Estimated by a model fitted to DFT

According to surrogate HSE06, the +1 state of B interstitial in MgO (space group Fm-3m) (rock-salt) has a migration enthalpy of 2.07 eV.

According to estimated r2SCAN, Sb_C + V_C complex [+1] in C (space group Fd-3m) (diamond-cubic) has a diffusion barrier of 10.93 eV.

According to ML-r2SCAN, interstitial W atoms with charge +1 in SiC (4H) has a migration enthalpy of 2.04 eV.

At the ML-r2SCAN level, interstitial Co diffusion in ZrO2 (space group P21/c) (monoclinic, charge +3) shows a long-range migration barrier of 3.52 eV.

According to ML-estimated r2SCAN, the interstitial Br atom [+1] in zircon, ZrSiO4 has a long-range migration barrier of 0.27 eV.

At the ML-estimated r2SCAN level, Au migration by the interstitial mechanism in InP (space group F-43m) (zinc-blende, charge -1) shows a hopping barrier for long-range diffusion of 0.79 eV.

At the estimated r2SCAN level, interstitial Fe in charge state 0 in Cu2O (space group Pn-3m) (cuprite) shows a migration energy of 0.51 eV.

According to estimated HSE06, Cu_Al bound to a nearest-neighbour Al vacancy [-5] in Al2O3 (corundum) has a migration enthalpy of 2.17 eV.

At the estimated r2SCAN level, N hopping via vacancies in GeO2 (space group P42/mnm) (rutile, on O's site, paired with a vacancy of O, charge -1) shows an activation energy for migration of 3.67 eV.

At the estimated r2SCAN level, the W interstitial in charge state +3 in In2O3 (bixbyite) shows a rate-limiting migration barrier of 1.75 eV.

At the surrogate r2SCAN level, Au hopping via vacancies in TiSi2 (space group Fddd) (C54, on Ti's site, paired with a vacancy of Ti) shows a diffusion barrier of 4.33 eV.

At the ML-r2SCAN level, the interstitial As atom, q = +5 in La2O3 (space group P-3m1) (hexagonal) shows a migration energy of 1.97 eV.

According to ML-r2SCAN, Ni interstitial carrying total charge +1 in ZnO (space group P63mc) (wurtzite) has a migration energy of 0.49 eV.

According to ML-predicted r2SCAN, interstitially diffusing Fe [0] in Y3Al5O12 (space group Ia-3d) (garnet) has a migration barrier of 0.49 eV.

According to estimated r2SCAN, Mg on the Nb site paired with a Nb vacancy in Nb (space group Im-3m) (bcc) has a migration energy of 0.86 eV.

According to ML-predicted r2SCAN, Cu hopping via vacancies in TaC (space group Fm-3m) (rock-salt, on C's site, paired with a vacancy of C) has a kinetic barrier to long-range diffusion of 3.99 eV.